ML-r2SCAN meta-GGA predicts that Nb<sub>3</sub>Ga<sub>2</sub> in contact with InAlAs<sub>2</sub>(001) has an interface energy of 0.73 J/m2.

ML-r2SCAN+rVV10 predicts that Ba<sub>2</sub>Cu (013) in Pnma, orthorhombic has a surface energy γ of 0.40 J/m2.

ML-r2SCAN meta-GGA predicts that germanium nitride (Ge<sub>3</sub>N<sub>4</sub>) in Fm-3c, cubic has a high-frequency dielectric constant ε<sub>∞</sub> (r2SCAN) of 6.21.

ML-r2SCAN+rVV10 gives orthorhombic Rb<sub>2</sub>S<sub>3</sub>(110)/orthorhombic NiSi(001) (remark: this method failed a lab check) an interfacial work of separation of 0.95 J/m2.

ML-r2SCAN meta-GGA gives La<sub>3</sub>IrSn<sub>3</sub> in C2/m, monoclinic a compression modulus of 67 GPa.

ML-r2SCAN meta-GGA gives BaB<sub>3</sub>C<sub>2</sub>N (10-1) in C2/c, monoclinic a surface energy γ of 0.90 J/m2.

ML-HSE06 hybrid DFT predicts that La<sub>3</sub>B<sub>5</sub>O<sub>12</sub> in Ia-3d, cubic has a predicted band gap of 5.78 eV.

ML-r2SCAN meta-GGA predicts that MgTiTaN3 in C2/m has a compression modulus of 260 GPa.

ML-r2SCAN+rVV10 gives amorphous Si89P11 oxynitride with 73% N (remark: a learned potential made the glass) a formation energy E<sub>f</sub> of -1.44 eV per atom.

ML-r2SCAN meta-GGA gives Si and Zr on each other's sites in Zr2Si in I4/mcm (charge: 0) an antisite pair formation energy (nearby sites) of 4.70 eV.

ML-r2SCAN meta-GGA gives crystalline Tc on amorphous HfO2 with 2 O/nm² between them (remark: a learned potential made the glass; this method failed a lab check) an effective work function of 4.40 eV.

ML-r2SCAN+U gives Cs<sub>2</sub>Na<sub>2</sub>FeO<sub>4</sub> in P-1, triclinic a predicted band gap of 1.23 eV.

ML-r2SCAN meta-GGA gives NaSrCu<sub>2</sub>Sb<sub>2</sub> in P-3m1, trigonal an electron-phonon resistivity at 300 K of 20.2 μΩ cm.

ML-r2SCAN meta-GGA gives HfNi on a-Al<sub>2</sub>O<sub>3</sub>, with 7 interfacial O atoms per nm² (remark: a learned potential made the glass) an unrelaxed interfacial separation energy per unit area of 3.26 J/m2.

ML-r2SCAN meta-GGA gives Ti<sub>4</sub>BBi in P2<sub>1</sub>/m, monoclinic an electron-phonon resistivity at 300 K of 115 μΩ cm.

ML-r2SCAN+rVV10 with HSE06 band edges predicts that monolayer α-In<sub>2</sub>Se<sub>3</sub> (octahedral In down) on a Fe(100) electrode (remark: this method failed a lab check) has an n-type Schottky barrier height of 0.00 eV.

ML-r2SCAN meta-GGA predicts that Hf<sub>2</sub>Nb<sub>3</sub>P<sub>2</sub> (51-1) in C2/m, monoclinic has a work function φ of 4.02 eV.

ML-r2SCAN meta-GGA predicts that ScHf<sub>3</sub>N<sub>5</sub> in Pnma, orthorhombic has a predicted band gap of 0.66 eV.

ML-HSE06 with spin–orbit coupling predicts that the interface of Al<sub>x</sub>Ga<sub>1−x</sub>As (x = 0.125) with Zn<sub>x</sub>Mg<sub>1−x</sub>S (x = 0.875) (substrate: GaAs(001)) (remark: this method failed a lab check) has a CBM of Zn<sub>0.875</sub>Mg<sub>0.125</sub>S relative to Al<sub>0.125</sub>Ga<sub>0.875</sub>As of 0.08 eV.

ML-r2SCAN meta-GGA predicts that an amorphous SiO<sub>2</sub>/HfO<sub>2</sub> stack with an oxide layer whose cations are 50% aluminum and 50% bismuth (remark: a learned potential made the glass; this method failed a lab check; the HfO2 is largely crystalline) has a gate threshold voltage shift of -0.355 V.

ML-r2SCAN meta-GGA predicts that Y<sub>6</sub>Sc<sub>4</sub>Be<sub>5</sub>O<sub>20</sub> in I4/mmm, tetragonal has an average linear thermal expansivity at T = 300 K of 9.0 10⁻⁶/K.

ML-RPBE predicts that Na<sub>3</sub>Li<sub>3</sub>ScRhF<sub>12</sub> (20-1) in P2<sub>1</sub>, monoclinic has an adsorption energy of atomic hydrogen at the GGA-RPBE level of -0.10 eV.

ML-r2SCAN meta-GGA gives Ba2Co2Si2N in P-1 a compression modulus of 54 GPa.

ML-HSE06 with spin–orbit coupling gives Si0.59375Ge0.40625/Al0.5625Ga0.4375As0.375Sb0.625 on GaAs(110) (remark: this method failed a lab check) a VBM of Si<sub>0.59375</sub>Ge<sub>0.40625</sub> relative to Al<sub>0.5625</sub>Ga<sub>0.4375</sub>As<sub>0.375</sub>Sb<sub>0.625</sub> of -0.37 eV.